{"formula": "InScO3", "sg": "Pnma", "case": "In migration by the vacancy mechanism, charge: 3, path: the easiest", "xc": "ML-HSE06 on a learned potential's paths", "barrier height for migration [eV]": 2.10}
{"formula": "Ti8Cu2Bi2P3", "sg": "P3m1", "case": "Cu vacancy diffusion, path: the easiest", "xc": "ML-r²SCAN on a learned potential's paths", "barrier height for migration [eV]": 1.22}
{"formula": "MnSb3Se6", "sg": "R-3m", "case": "Se migration by the vacancy mechanism, charge: -2, path: the easiest", "xc": "ML-r²SCAN+rVV10 on a learned potential's paths", "barrier height for migration [eV]": 0.88}
{"formula": "BaSe", "sg": "P6_3mc", "case": "Se hopping between interstitial positions, path: the easiest", "xc": "ML-HSE06 on a learned potential's paths", "barrier height for migration [eV]": 0.38}
{"formula": "Tl2Ca2O5", "sg": "P4_2/m", "case": "Ca vacancy diffusion, ion charge: 3, path: the easiest", "xc": "ML-r²SCAN on a learned potential's paths", "barrier height for migration [eV]": 1.33}
{"formula": "Sr6ScAs(BO3)6", "sg": "R-3", "case": "Sr migration by the vacancy mechanism, charge: 2, path: the easiest", "xc": "ML-r²SCAN+U on a learned potential's paths", "barrier height for migration [eV]": 1.63}
{"formula": "Ca2Lu2Si2O9", "sg": "P21/c", "case": "Lu migration by the vacancy mechanism, charge: 2, path: the easiest", "xc": "ML-r²SCAN on a learned potential's paths", "barrier height for migration [eV]": 2.03}
{"formula": "ScF3", "sg": "Pnma", "case": "F vacancy diffusion, ion charge: -1, path: the easiest", "xc": "ML-r²SCAN on a learned potential's paths", "barrier height for migration [eV]": 0.26}
{"formula": "TaS5", "sg": "P2_1/m", "case": "Ta vacancy diffusion, path: the easiest", "xc": "ML-r²SCAN on a learned potential's paths", "barrier height for migration [eV]": 1.88}
{"formula": "Sr6MgZn2Cu2B4", "sg": "Cm", "case": "Mg migration by the interstitial mechanism, path: the easiest", "xc": "ML-r²SCAN on a learned potential's paths", "barrier height for migration [eV]": 0.37}
{"formula": "Cu3Ag", "sg": "Pmmn", "case": "Cu migration by the interstitial mechanism, path: the easiest", "xc": "ML-r²SCAN on a learned potential's paths", "barrier height for migration [eV]": 0.10}
{"formula": "SrCo2P2", "sg": "I4/mmm", "case": "Co hopping between interstitial positions, path: the easiest", "xc": "ML-r²SCAN on a learned potential's paths", "barrier height for migration [eV]": 0.89}
{"formula": "Pr3YO6", "sg": "Ia-3", "case": "O migration by the interstitial mechanism, charge: -2, path: the easiest", "xc": "ML-r²SCAN on a learned potential's paths", "barrier height for migration [eV]": 1.09}
{"formula": "Cu4TeSe3", "sg": "P-43m", "case": "Se migration by the interstitial mechanism, path: the easiest", "xc": "ML-r²SCAN+rVV10 on a learned potential's paths", "barrier height for migration [eV]": 0.42}
{"formula": "Ag2Cu2SeO5", "sg": "P2_1", "case": "Se vacancy diffusion, ion charge: 3, path: the easiest", "xc": "ML-HSE06 on a learned potential's paths", "barrier height for migration [eV]": 1.18}
{"formula": "MgZnAs2", "sg": "P212121", "case": "Zn migration by the interstitial mechanism, charge: 3, path: the easiest", "xc": "ML-HSE06 on a learned potential's paths", "barrier height for migration [eV]": 0.38}
{"formula": "hexagonal Pr(OH)3", "case": "H vacancy diffusion, ion charge: 2, path: the easiest", "xc": "ML-HSE06 on a learned potential's paths", "barrier height for migration [eV]": 0.50}
{"formula": "BaSrNb4O12", "sg": "P6_3/mmc", "case": "O vacancy diffusion, ion charge: -2, path: the easiest", "xc": "ML-HSE06 on a learned potential's paths", "barrier height for migration [eV]": 0.66}
{"formula": "Ga2TaO5", "sg": "Pnnm", "case": "Ga migration by the vacancy mechanism, charge: 2, path: the easiest", "xc": "ML-HSE06 on a learned potential's paths", "barrier height for migration [eV]": 1.24}
{"formula": "GaCo2Ru16", "sg": "P6/mmm", "case": "Ga vacancy diffusion, path: the easiest", "xc": "ML-r²SCAN on a learned potential's paths", "barrier height for migration [eV]": 1.60}
{"formula": "ZrCrTe", "sg": "Pnma", "case": "Cr vacancy diffusion, path: the easiest", "xc": "ML-r²SCAN on a learned potential's paths", "barrier height for migration [eV]": 1.39}
{"formula": "Ba3Sc2O6", "sg": "I4/mmm", "case": "Ba vacancy diffusion, ion charge: 2, path: the easiest", "xc": "ML-r²SCAN on a learned potential's paths", "barrier height for migration [eV]": 1.42}
{"formula": "Cs2O2", "sg": "P6_3/mmc", "case": "Cs vacancy diffusion, ion charge: 1, path: the easiest", "xc": "ML-HSE06 on a learned potential's paths", "barrier height for migration [eV]": 0.29}
{"formula": "NbB4", "sg": "Pnnm", "case": "B vacancy diffusion, path: the easiest", "xc": "ML-r²SCAN on a learned potential's paths", "barrier height for migration [eV]": 0.98}